Hg3(PO4)Cl (P2_13) | ML-r2SCAN | predicted band gap 2.83 eV
Dy3Ag6Sn5 (Immm), (011) surface | ML-r2SCAN+rVV10 | surface energy per unit area 1.10 J m⁻²
PtPd deposited on a-ZrO2 | ML-r2SCAN (remark: a learned potential made the glass; this method failed a lab check) | effective work function 5.01 eV
Pr3Zn6PSe5S3 (P3m1) | ML-r2SCAN | modulus of rigidity 32.0 GPa
NaRhBi (Pnma), (011)-oriented surface | ML-r2SCAN+rVV10 | electron work function 3.05 eV
Ca3Zn5CuS2 (P3m1), (11-20)-oriented surface | ML-RPBE | DFT-RPBE adsorption energy E_ads of O -1.31 eV
La3Cr on amorphous HfO2 | ML-r2SCAN (remark: a learned potential made the glass) | unrelaxed work of separation 3.10 J m⁻²
Ba2DyOsO6 (C2/m), (31-1)-oriented surface | ML-r2SCAN | surface energy per unit area 1.30 J m⁻²
PdTe/Si(100), with interfacial Pt | ML-r2SCAN | areal energy density of the interface 0.16 J m⁻²
ZrPtGa2 (Cmcm) | ML-r2SCAN, quasi-harmonic to first order | αV/3 at 300 K (r2SCAN) 10.4 ppm/°C
a-Y0.8Ba0.11Ge0.09Ox | ML-r2SCAN+rVV10 (remark: a learned potential made the glass) | energy of formation from the elements -3.56 eV atom⁻¹
RbKLiFeF6 (F-43m) | ML-r2SCAN | valence-band hole effective mass 7.2 m₀